# ML estimates for known or invented materials

According to ML-r2SCAN+U, a (100)-oriented surface of Gd₅Ba₂O₁₂ in C2 (from the bulk band edges) has an E_vac − E_CBM of 3.22 eV. At the ML-HSE06 level, a (001)-oriented surface of Gd₂WO₆ in P2₁2₁2₁ (from the bulk band edges) shows an E_vac − E_CBM of 3.53 eV. According to ML-r2SCAN+rVV10, a (11-20)-oriented surface of lithium disulfide in R3m (from the bulk band edges) has an E_vac − E_CBM of 3.06 eV. At the ML-r2SCAN level, a (110)-oriented surface of HeLa₈N₈ in F-43m (from the bulk band edges) shows an E_vac − E_CBM of 1.77 eV. At the ML-HSE06 level, the (01-12) surface of BaIr2P2 in P3221 (from the bulk band edges) shows an E_vac − E_CBM of 3.29 eV. At the ML-HSE06 level, a (001)-oriented surface of BaCa₂Ge₃O₉ in P-1 (from the bulk band edges) shows an E_vac − E_CBM of 1.45 eV. According to ML-HSE06, a (010)-oriented surface of AgGdO₂ in C2/c (from the bulk band edges) has an E_vac − E_CBM of 1.82 eV. According to ML-HSE06, a (0001)-oriented surface of ordered Cd₀.₂Zn₀.₈Te in P3m1 (from the bulk band edges) has an E_vac − E_CBM of 3.59 eV. At the ML-r2SCAN level, a (010)-oriented surface of magnesium dititanate in Pbcn (from the bulk band edges) shows an E_vac − E_CBM of 3.94 eV. At the ML-HSE06 level, a (100)-oriented surface of Y₂ZrO₅ in Cmcm (from the bulk band edges) shows an E_vac − E_CBM of 0.59 eV. According to ML-HSE06, a (001)-oriented surface of manganese metavanadate in P-1 (from the bulk band edges) has an E_vac − E_CBM of 4.79 eV. According to ML-r2SCAN+U, a (100)-oriented surface of Mg₆TiO₈ in Fm-3m (from the bulk band edges) has an E_vac − E_CBM of 1.61 eV. At the ML-HSE06 level, a (20-1)-oriented surface of PdGeSeS₂ in C2/m (from the bulk band edges) shows an E_vac − E_CBM of 4.44 eV. According to ML-r2SCAN, a (112)-oriented surface of BaCa₂AlO₄F in I4/mcm (from the bulk band edges) has an E_vac − E_CBM of -1.12 eV. At the ML-HSE06 level, a (110)-oriented surface of BaSrCa₂S₄ in Imma (from the bulk band edges) shows an E_vac − E_CBM of 1.97 eV. According to ML-r2SCAN, the (011) surface of Nd2Si2O7 in P21/c (from the bulk band edges) (remark: 4f levels left out) has an E_vac − E_CBM of -0.21 eV. At the ML-HSE06 level, a (111)-oriented surface of U₂Ta₆O₁₉ in Cmcm (from the bulk band edges) shows an E_vac − E_CBM of 3.70 eV. At the ML-HSE06 level, the (33-1) surface of GaIn2As3 in Cc (from the bulk band edges) shows an E_vac − E_CBM of 4.56 eV. At the ML-HSE06 level, a (11-23)-oriented surface of Ba₃InScS₆ in R-3c (from the bulk band edges) shows an E_vac − E_CBM of 2.52 eV. At the ML-r2SCAN level, a (100)-oriented surface of Cr₂Ge₃ in P-4c2 (from the bulk band edges) shows an E_vac − E_CBM of 4.13 eV. According to ML-HSE06, a (101)-oriented surface of Ra₂TcO₅ in Pnma (from the bulk band edges) has an E_vac − E_CBM of 2.18 eV. According to ML-r2SCAN, a (011)-oriented surface of Gd₆ZrNi₃Te₃O₂₀ in P2₁/c (from the bulk band edges) has an E_vac − E_CBM of 2.56 eV. According to ML-HSE06, a (10-10)-oriented surface of potassium orthonitrate in P6₃ (from the bulk band edges) has an E_vac − E_CBM of -0.34 eV. According to ML-r2SCAN, a (100)-oriented surface of InAsS₄ in I-4 (from the bulk band edges) has an E_vac − E_CBM of 4.49 eV. At the ML-HSE06 level, a (111)-oriented surface of SrHfF₆ in Fm-3m (from the bulk band edges) shows an E_vac − E_CBM of 1.28 eV. According to ML-r2SCAN+rVV10, a (60-1)-oriented surface of PtGeSe₄ in C2/m (from the bulk band edges) has an E_vac − E_CBM of 4.92 eV. At the ML-r2SCAN+rVV10 level, a (110)-oriented surface of Rb₃BAs₂ in C2/c (from the bulk band edges) shows an E_vac − E_CBM of 1.33 eV. According to ML-r2SCAN, a (011)-oriented surface of scandium niobate in P2/c (from the bulk band edges) has an E_vac − E_CBM of 3.07 eV. According to ML-HSE06, a (001)-oriented surface of HgRe₂O₈ in C2/m (from the bulk band edges) has an E_vac − E_CBM of 4.85 eV. At the ML-HSE06 level, the (010) surface of BaCoF5 in P212121 (from the bulk band edges) shows an E_vac − E_CBM of 5.38 eV. According to ML-HSE06, the (10-14) surface of GeAsTe3 in R-3 (from the bulk band edges) has an E_vac − E_CBM of 4.29 eV. According to ML-HSE06, the (100) surface of Sr2CdB6O12 in P-1 (from the bulk band edges) has an E_vac − E_CBM of 1.55 eV.